Machine-learning estimates, not calculations

crystal, method, remark, result
hexagonal AlTi₄N₃(0001)/cubic PrCd(111) interface, ML-predicted r2SCAN+rVV10, -, work per unit area to separate the interface into two free surfaces 2.6 J m⁻²
P63/mmc Tb(10-11) on P6/mmm TaB2(0001), ML-predicted r2SCAN+rVV10, -, work per unit area to separate the interface into two free surfaces 4.4 J m⁻²
Pnma Co2Si(101) on R3m MoS2(0001), ML-predicted r2SCAN+rVV10, this method failed a lab check: work of separation, work per unit area to separate the interface into two free surfaces 1.7 J m⁻²
Be(0001) coating on Mg-terminated cubic perovskite-structured KMgF₃(001), ML-predicted r2SCAN+rVV10, this method failed a lab check: a work of adhesion's change between two substrates, reversible work per unit area to separate the interface into two free surfaces 0.4 J m⁻²
tetragonal YPO₄(100)/rhombohedral InSe(0001) interface, ML-predicted r2SCAN+rVV10, -, work per unit area to separate the interface into two free surfaces 0.3 J m⁻²
Fm-3m YH2(110) on Im-3m V(111), ML-predicted r2SCAN+rVV10, -, work per unit area to separate the interface into two free surfaces 2.6 J m⁻²
cubic MgPd(110)/cubic GeTe(110) interface, ML-predicted r2SCAN+rVV10, this method failed a lab check: work of separation, work per unit area to separate the interface into two free surfaces 1.3 J m⁻²
V(110) coating on rock salt-structured KCl(110), ML-predicted r2SCAN+rVV10, this method failed a lab check: a work of adhesion's change between two substrates, reversible work per unit area to separate the interface into two free surfaces 0.6 J m⁻²